Surrogate-model predictions

Q: What does estimated r2SCAN+rVV10 give for the orthorhombic Nb5B6(010)/cubic CoSi2(111) interface?
A: The work of separation is 4.42 J m⁻².

Task: estimate the estimated r2SCAN+rVV10 result for Pd(001) in contact with rock salt-type NbC(001) (remark: this method has passed no lab check, and failed one on pairs that react).
Answer: work of separation 3.15 J m⁻²

Task: estimate the estimated r2SCAN+rVV10 result for Os(0001) on Mo-ended Mo3Si(110) (A15 structure) (remark: this method has passed no lab check, and failed one on pairs that react).
Answer: work of separation 5.29 J m⁻²

Q: What does estimated r2SCAN+rVV10 give for R-3m RbHoS2(10-14) on R-3m KYS2(10-14)?
A: The work of separation is 1.04 J m⁻².

Q: What does estimated r2SCAN+rVV10 give for Pnnm RuAs2(010) on I41/a CaZnF4(101)?
A: The work of separation is 0.72 J m⁻².

Q: What does estimated r2SCAN+rVV10 give for Co(0001) in contact with SiO2(111) (α-cristobalite type) (remark: this method failed a lab check: a work of adhesion's change between two substrates)?
A: The work of separation is 0.92 J m⁻².

Q: What does estimated r2SCAN+rVV10 give for the orthorhombic V6Si5(011)/rhombohedral Ag3AsSe3(11-20) interface (remark: this method failed a lab check: work of separation)?
A: The work of separation is 2.23 J m⁻².

Q: What does estimated r2SCAN+rVV10 give for La(111) in contact with Re-terminated rhenium diboride-type ReB2(0001) (remark: this method has passed no lab check, and failed one on pairs that react)?
A: The work of separation is 3.13 J m⁻².

Task: estimate the estimated r2SCAN+rVV10 result for P63/mmc V2GaC(0001) on R-3m B6P(0001) (remark: this method failed a lab check: work of separation).
Answer: work of separation 5.4 J m⁻²

Task: estimate the estimated r2SCAN+rVV10 result for the trigonal ZrTe2(0001)/L12 Ni3Si(100) interface.
Answer: work of separation 1.83 J m⁻²

Q: What does estimated r2SCAN+rVV10 give for Pm-3m Cu3Au(111) on Im-3m Li(110)?
A: The work of separation is 2.15 J m⁻².

Q: What does estimated r2SCAN+rVV10 give for the cubic Rb2O(110)/SiO2(100) (P41212) interface?
A: The work of separation is 3.57 J m⁻².

Q: What does estimated r2SCAN+rVV10 give for I4/mmm In(101) on P-421m AgYTe2(001) (remark: this method failed a lab check: work of separation)?
A: The work of separation is 0.49 J m⁻².

Q: What does estimated r2SCAN+rVV10 give for Ce(001) in contact with rhombohedral MoB2-type MoB2(01−12) (remark: this method has passed no lab check, and failed one on pairs that react)?
A: The work of separation is 3.51 J m⁻².

Q: What does estimated r2SCAN+rVV10 give for the cubic Yb(100)/monoclinic Bi2Se3O10(110) interface (remark: this method failed a lab check: work of separation)?
A: The work of separation is 2.02 J m⁻².

Task: estimate the estimated r2SCAN+rVV10 result for the orthorhombic Ag2SiO3(011)/tetragonal Cu2CdSiTe4(110) interface.
Answer: work of separation 1.23 J m⁻²